Estimates from a network trained on simulations for possibly hypothetical materials (not first-principles results):

ML-GGA-PBEsol gives orthorhombic IrV15B16 [Pmm2] a modulus of elasticity in shear of 235 GPa.